crystal  symmetry  method  remark  predicted bandgap energy [eV]
SnNb3S6  P63/mcm  ML-HSE06  -  0.00
RbFeTeO  C2/m  ML-HSE06  -  1.92
orthorhombic YBiS3  Pnma, no. 62  ML-HSE06 with spin-orbit coupling  -  2.13
rhombohedral SnO3  R-3c, no. 167  ML-HSE06  -  3.12
CaZr3P4  R-3m  ML-HSE06  -  0.00
monoclinic NaPSe3  P21/c, no. 14  ML-HSE06  -  2.36
triclinic Mo3Ag2S4  P1, no. 1  ML-HSE06  -  1.22
monoclinic AlO2H2F  P21/c, no. 14  ML-HSE06  -  7.88
Ca2BeCd3Bi4Sb4O22  P1  ML-HSE06  -  3.85
orthorhombic Si5P3H  P212121, no. 19  ML-G0W0 with spin-orbit coupling  -  2.02
tetragonal AgCdCl4  I4/mcm, no. 140  ML-HSE06  -  1.34
monoclinic Ta3Cs2Br9  C2/m, no. 12  ML-HSE06  -  1.65
monoclinic Nb2TeSe3I4  Pc, no. 7  ML-DD-r²SCANH with spin-orbit coupling  -  1.63
triclinic Cu4Mg6AsS5Cl17  P-1, no. 2  ML-HSE06  -  2.31
tetragonal InSr2O4  I4/mmm, no. 139  ML-HSE06  -  0.00
monoclinic Gd3Ca8N8  C2/m, no. 12  ML-HSE06  -  0.00
triclinic C8H7NdO9  P-1, no. 2  ML-DD-r²SCANH with spin-orbit coupling  4f levels left out  6.80
rhombohedral ZrBeO3  R-3c, no. 167  ML-G0W0 with spin-orbit coupling  -  6.39
triclinic C14H13P3O4Zn2  P-1, no. 2  ML-HSE06  -  4.52
triclinic OsTiSc6O14  P1, no. 1  ML-HSE06  -  1.64
monoclinic As15Se2  Pc, no. 7  ML-HSE06  -  0.57
triclinic As2TiO6H2  P1, no. 1  ML-HSE06  -  3.95
rhombohedral BiAs  R-3, no. 148  ML-HSE06  -  0.04
La4CuS2  P42/nmc  ML-HSE06  -  0.00
LuCrO3  Pnma  ML-HSE06  -  4.50
SrCa2SnS4  Pmm2  ML-HSE06  -  1.15
monoclinic Co2Ba2O5  P21, no. 4  ML-HSE06  -  2.80
monoclinic Ti7La4BaGeO23  P21/c, no. 14  ML-DD-r²SCANH with spin-orbit coupling  -  4.84
hexagonal Sr4InN3  P63/mmc, no. 194  ML-HSE06  -  0.23
triclinic In3C2F  P1, no. 1  ML-HSE06  -  0.06
hexagonal Sc2B2Se  P-6m2, no. 187  ML-HSE06  -  0.00
monoclinic AuCs6H2Br3  C2/m, no. 12  ML-DD-RSH-CAM with spin-orbit coupling  -  4.82